| Formula | Symmetry | Theory | Largest magnetic moment from the spin density integrated over an atomic sphere [μ_B] |
|---|---|---|---|
| Na2SrCu(NO2)6 | Fmmm | ML-r²SCAN+U | 0.6 |
| Y2MnCoGe4 | Amm2 | ML-r²SCAN | 3.4 |
| NiRuIrPd | P4mm | ML-r²SCAN | 0.6 |
| Ba2Co4Bi2O13 | Cm | ML-r²SCAN+U | 1.0 |
| NbCo2Zn | Fm-3m | ML-r²SCAN | 1.4 |
| RaCu4TiO(AsO4)4 | P4212 | ML-r²SCAN+U | 0.7 |
| CaRu | R-3m | ML-r²SCAN+rVV10 | 0.4 |
| SrIr2InSn | P4/nmm | ML-r²SCAN | 0.3 |